Values estimated by a neural network for real and hypothetical materials (not simulated directly).

Calculations on Ba<sub>2</sub>AuYO<sub>6</sub> (Fm-3m) with ML-r²SCAN yield a modulus of rigidity (G) of 79 GPa.
Calculations on the (102) surface of SrHfAs2 (I-42d) with ML-r²SCAN+rVV10 yield a γ<sub>surf</sub> of 0.82 J/m2.
With ML-HSE06, we obtain for Li<sub>7</sub>Ge<sub>7</sub>BTe<sub>4</sub>S<sub>8</sub> (R-3m) a predicted bandgap energy of 1.38 eV.
Calculations on Sr<sub>2</sub>GeO<sub>4</sub> (strontium orthogermanate) (P2<sub>1</sub>/c) with ML-r²SCAN yield an average linear thermal expansion coefficient at 300 K of 11.4 ppm/°C.
With ML-r²SCAN with hybrid band edges, we obtain for a-NAlO<sub>3</sub> on a 4H-SiC substrate (remark: a learned potential made the glass; this method failed a lab check) an E<sub>c</sub>(NAlO<sub>3</sub>) - E<sub>c</sub>(4H-SiC) of 1.00 eV.
Calculations on SmLuAlRhO6 (P21) with ML-r²SCAN yield a modulus of rigidity (G) of 97 GPa.
Calculations on the HfGe–H-terminated diamond(100) interface with ML-r²SCAN yield an interface energy E<sub>int</sub> of 1.73 J/m2.
With ML-r²SCAN, we obtain for MgHgSi2Sb4 (I-4) a high-frequency relative permittivity of 14.8.
Calculations on a-Si<sub>59</sub>N<sub>14</sub>H<sub>27</sub> (at.%, ρ = 1.981 g/cm³) with ML-r²SCAN+rVV10 (remark: a learned potential made the glass) yield a Young's modulus of 73 GPa.
Calculations on Mg<sub>3</sub>IrO<sub>5</sub> (Cccm) with ML-r²SCAN+rVV10 yield a bulk modulus B of 165 GPa.
With ML-r²SCAN, we obtain for crystalline V3Ag on amorphous SiO2 (remark: a learned potential made the glass) an unrelaxed work of separation of 1.75 J/m2.
With ML-r²SCAN, we obtain for Ca<sub>2</sub>Rh<sub>3</sub>Ga<sub>2</sub> (R-3m) a Drude plasma energy ħΩ_p of 3.68 eV.
Calculations on Cu<sub>6</sub>BeS<sub>4</sub> (P4<sub>2</sub>/nmc) with ML-r²SCAN, quasi-harmonic to first order yield an average linear CTE at 300 K (r2SCAN) of 17.8 ppm/°C.
With ML-HSE06, we obtain for Sr<sub>4</sub>Ca<sub>6</sub>Cr<sub>5</sub>Ge<sub>5</sub>O<sub>30</sub> (P2<sub>1</sub>/c) a high-frequency relative permittivity of 4.80.
Calculations on Yb(OH)<sub>2</sub>F (Pnma) with ML-r²SCAN+rVV10 and HSE06 yield a high-frequency relative permittivity of 2.90.
With ML-PBEsol, we obtain for Ta<sub>3</sub>La<sub>2</sub> (P4/m) a modulus of rigidity (G) of 26.7 GPa.